Formula & Space group & Theory & Elastic constant (C11) [GPa] \\
\hline
Y$_5$Te$_4$O & #87 & ML-r²SCAN & 115 \\
Zr5Se6 & P-3m1 & ML-r²SCAN+rVV10 & 152 \\
Sb$_6$PO$_{12}$ & #2 & ML-r²SCAN & 64 \\
Yb2PtIn2 & C2/m & ML-r²SCAN & 86 \\
Y$_8$Ga$_4$CuIr$_3$C$_4$ & #123 & ML-r²SCAN & 209 \\
HfAu2Cu & Fm-3m & ML-r²SCAN & 174 \\
Ba$_3$La$_2$Ti$_{12}$Au$_6$O$_4$ & #191 & ML-r²SCAN & 167 \\
Mn$_3$CrAs$_6$Te$_2$O$_{24}$ & #1 & ML-r²SCAN+U & 88 \\
BaMg$_3$Ag$_2$ & #12 & ML-r²SCAN & 52 \\
V$_6$O$_3$N & #15 & ML-r²SCAN & 388 \\
Zr$_2$Ta$_3$Tc & #166 & ML-r²SCAN & 259 \\
Sr$_4$Sc$_6$Tc$_5$Rh$_5$ & #82 & ML-r²SCAN & 127 \\
Ti$_4$Rh$_2$PdAu & #166 & ML-r²SCAN & 241 \\
SrCaMg2Zn2Se2O4 & P-4m2 & ML-r²SCAN+rVV10 & 176 \\
CaOs$_2$Zn$_3$ & #46 & ML-r²SCAN & 189 \\
AgCuAsO$_4$ & #82 & ML-r²SCAN & 141 \\